Output of a DFT surrogate for possibly hypothetical materials (not calculations).

[ML-DFT (r2SCAN)] Zr4CSb2N in P-3m1: reflectance at 633 nm = 55 %
[ML-DFT (r2SCAN)] CaSc3Pd9Au2 in P-1: reflectance at 633 nm = 53 %
[ML-DFT (r2SCAN)] ThScGe in P4/nmm: reflectance at 633 nm = 52 %
[ML-DFT (r2SCAN)] InRuPN in P4/nmm: reflectance at 633 nm = 37 %
[ML-r²SCAN+rVV10] Sc4Sn3Sb3Se6 in Cm: reflectance at 633 nm = 46 %
[ML-DFT (r2SCAN)] Rh5Au6Al in Immm: reflectance at 633 nm = 65 %
[ML-DFT (r2SCAN)] HfPdCuGa in F-43m: reflectance at 633 nm = 55 %
[ML-DFT (r2SCAN)] Nd3SmGa4Pd2Rh3 in I-43m: reflectance at 633 nm = 52 %
[ML-DFT (r2SCAN)] Er8MgZn2 in C2/m: reflectance at 633 nm = 58 %
[ML-DFT (r2SCAN)] Zr4PtN2 in Cmcm: reflectance at 633 nm = 54 %
[ML-DFT (r2SCAN)] Mg4Zn3Sn in P4/mmm: reflectance at 633 nm = 79 %
[ML-DFT (r2SCAN)] RuIr3 in I4/mmm: reflectance at 633 nm = 74 %
[ML-DFT (r2SCAN)] Y3Ga4Al2 in C2/m: reflectance at 633 nm = 50 %
[ML-DFT (r2SCAN)] CaPd2Si in Cmcm: reflectance at 633 nm = 57 %
[ML-DFT (r2SCAN)] La6GaSb2Ir6 in P3m1: reflectance at 633 nm = 49 %
[ML-DFT (r2SCAN)] ScRh3Zn2 in Cmmm: reflectance at 633 nm = 51 %
[ML-DFT (r2SCAN)] Sr3CuAl in C2/m: reflectance at 633 nm = 62 %
[ML-DFT (r2SCAN)] La4Ni3Cu in Im-3m: reflectance at 633 nm = 55 %
[ML-DFT (r2SCAN)] Ag4NiAu in Pmm2: reflectance at 633 nm = 69 %
[ML-DFT (r2SCAN)] MnZn8As2Rh in Pnnm: reflectance at 633 nm = 54 %
[ML-DFT (r2SCAN)] LaCuAlGe2 in I-4m2: reflectance at 633 nm = 52 %
[ML-DFT (r2SCAN)] RhAl3Au4 in Immm: reflectance at 633 nm = 59 %
[ML-r²SCAN+rVV10] Y4IrSe3 in Cmmm: reflectance at 633 nm = 23 %
[ML-DFT (r2SCAN)] VN in I4/m: reflectance at 633 nm = 54 %